## film of Co2Si on Si(110), with Cl segregated at the interface
ML-r2SCAN results
γ_int: 0.55 J/m^2

## LaScO3/KxNa1−xNbO3 (x = 0.5), coherently strained to (001)-oriented SrTiO3
an ML model of a dielectric-dependent hybrid+SOC results
remark: this method failed a lab check
barrier height for electrons going from LaScO3 to K0.5Na0.5NbO3: -3.25 eV

## In6Se7 (P2_1/m), C_Se center, in the growth that favours it most
ML-r2SCAN+rVV10 with HSE06 band edges results
remark: further charges may be stable
formation energy with the Fermi level at midgap: 3.45 eV

## Cd3SeTe2 (Fdd2), Te_Cd center
ML-r2SCAN+rVV10 with HSE06 band edges results
remark: further charges may be stable
charge-state transition level (0/−) referenced to the VBM: 1.28 eV

## Ca4SiSb (P4/mmm), (103) surface
ML-r2SCAN results
specific surface energy: 0.58 J/m^2

## GaCo4Ni4Mo (P4/mmm), (113) surface plane
ML-RPBE results
RPBE-calculated adsorption energy E_ads for OH: -0.47 eV

## indium (I4/mmm), dilute Ni impurity
ML-r2SCAN results
enthalpy of solution from the pure element: 0.95 eV

## Pb(111)/TiO2-terminated SrTiO3(001) (cubic perovskite structure) interface
ML-r2SCAN+rVV10 results
remark: this method failed a lab check
interfacial cleavage energy: 0.56 J/m^2

## NiSi(001) contact to Te2SO7(010)
ML-r2SCAN+rVV10 with HSE06 band edges results
remark: this method failed a lab check
n-type Schottky barrier: 1.11 eV

## BiThAsO2 (P3m1)
ML-r2SCAN results
elastic shear modulus: 50 GPa

## Hf7TeO16 (Pc), (111) surface
ML-r2SCAN+U results
specific surface energy: 1.18 J/m^2

## bilayer IrI3
ML-r2SCAN+rVV10 results
remark: this method failed a lab check
reversible work of separation per unit interface area: 0.251 J/m^2

## Fe impurity in Cu at T = 600 K
ML-r2SCAN results
ΔG_seg (bulk → GB): -0.15 eV

## Ti3V12Ga3Au5C8 (P-31m)
ML-r2SCAN results
estimated bandgap energy: 0.00 eV

## InSb/GaAs1−xSbx (x = 0.3125), coherently strained to (001)-oriented AlSb
ML-HSE06+SOC results
remark: this method failed a lab check
barrier height for holes going from InSb to GaAs0.6875Sb0.3125: 0.32 eV

## GaCrIrO6 (P2_13)
ML-HSE06 results
high-frequency dielectric constant: 10.7

## TmMn6Sn6 (P6/mmm), (0001) surface
ML-r2SCAN results
vacuum work function: 4.67 eV

## glassy 73Ta2O5·22Al2O3·5Bi2O3
ML-r2SCAN+rVV10 results
remark: a learned potential made the glass
elastic modulus: 92 GPa

## SrRu/amorphous ZrO2 interface, interfacial oxygen 4.5 nm⁻²
ML-r2SCAN results
remark: a learned potential made the glass
work per unit area to separate the interface without relaxation: 2.94 J/m^2

## Ga3BAs4 (P-43m), As_B center
ML-HSE06 results
remark: further charges may be stable
charge-state transition level (+/0) referenced to the VBM: 0.82 eV

## Ge1−xSnx (x = 0.0625)/Si, coherently strained to (110)-oriented Si0.25Ge0.75
ML-HSE06+SOC results
remark: this method failed a lab check
barrier height for electrons going from Ge0.9375Sn0.0625 to Si: -0.32 eV

## CaSb2O6(10-12) on a ZnO(11-20) substrate
ML-r2SCAN+rVV10 with HSE06 band edges results
barrier height for holes going from CaSb2O6 to ZnO: -1.61 eV

## Cs2Mg3Te4 (I4/m), Mg_Cs center
ML-DD-RSH-CAM results
remark: further charges may be stable
charge-state transition level (+/0) referenced to the VBM: 2.45 eV

## Cu3Zn2O5 (P1)
ML-r2SCAN and HSE06 results
high-frequency dielectric constant: 5.00

## Be3Al4O9 (C2/m)
ML-r2SCAN results
static relative permittivity: 8.7

## Co3Ga (P4/mmm)
ML-r2SCAN results
elastic shear modulus: 80 GPa

## Fm-3m ErAs(100) on Fm-3m SrO(100)
ML-r2SCAN+rVV10 results
remark: this method failed a lab check
work of separation (WoS): 0.74 J/m^2

## TlBr(110) on an InGaAs2(100) [zincblende (110)] substrate
ML-r2SCAN+rVV10 with HSE06 band edges results
barrier height for holes going from TlBr to InGaAs2: -1.63 eV

## bilayer SbHSe
ML-r2SCAN+rVV10 results
remark: this method failed a lab check
reversible work of separation per unit interface area: 0.318 J/m^2

## calcium disulfide (I4/mcm)
ML-HSE06 with spin-orbit coupling where it matters, over all directions results
electron band mass: 0.56 m_0

## Ti5CrB15C (P3m1), (10-13) surface plane
ML-r2SCAN results
energy of hydrogen adsorption with the regularized-restored SCAN (r²SCAN) functional: -0.96 eV

## Ta2W6CoAl (P4/mmm), (001) surface
ML-r2SCAN results
specific surface energy: 2.65 J/m^2